Task: estimate the ML-r2SCAN+rVV10 with HSE06 band edges result for the Pnma Cs2S (100)/P63/mmc WS2 (0001) heterojunction.
Answer: valence offset (film less substrate) 0.77 eV

Q: What does ML-r2SCAN+rVV10 with HSE06 band edges give for Fm-3m NaF(100) on Immm CsS(101), fit 2?
A: The valence offset (film less substrate) is -4.33 eV.

Task: estimate the ML-r2SCAN+rVV10 with HSE06 band edges result for the I-42d CuAlSe2 (110)/Pn-3m SiC2N4 (110) heterojunction.
Answer: valence offset (film less substrate) 1.80 eV

Task: estimate the ML-r2SCAN+rVV10 with HSE06 band edges result for the P21/c HfO2 (10-1)/P63mc AlN (10-10) heterojunction.
Answer: valence offset (film less substrate) -0.98 eV

Task: estimate the ML-r2SCAN+rVV10 with HSE06 band edges result for the R32 Ga7Te10 (01-12)/P21/c As2Se3 (010) heterojunction.
Answer: valence offset (film less substrate) 0.63 eV

Q: What does ML-r2SCAN+rVV10 with HSE06 band edges give for the Ibam SiS2 (100)/P21/m ZrSe3 (001) heterojunction?
A: The valence offset (film less substrate) is -1.07 eV.

Task: estimate the ML-r2SCAN+rVV10 with HSE06 band edges result for the Fm-3m HfO2 (110)/C2/c SrSiO3 (10-1) heterojunction.
Answer: valence offset (film less substrate) 1.12 eV

Task: estimate the ML-r2SCAN+rVV10 with HSE06 band edges result for R-3m RbErS2(10-14) on P-43m Cu3TaS4(110) (remark: 4f levels left out).
Answer: valence offset (film less substrate) -0.28 eV

Q: What does ML-r2SCAN+rVV10 with HSE06 band edges give for Fm-3m LaN(100) on P-3m1 Ge2As2Te5(0001)?
A: The valence offset (film less substrate) is 0.00 eV.

Task: estimate the ML-r2SCAN+rVV10 with HSE06 band edges result for the R-3 CaPtF6 (10-11)/Fd-3m ZnAl2S4 (100) heterojunction.
Answer: valence offset (film less substrate) -2.06 eV

Q: What does ML-r2SCAN+rVV10 with HSE06 band edges give for the Fm-3m Na2O (110)/R-3m TlBiS2 (10-14) heterojunction?
A: The valence offset (film less substrate) is -1.83 eV.

Task: estimate the ML-r2SCAN+rVV10 with HSE06 band edges result for the R-3m Ba3P2O8 (0001)/Fm-3m GeTe (110) heterojunction.
Answer: valence offset (film less substrate) -1.26 eV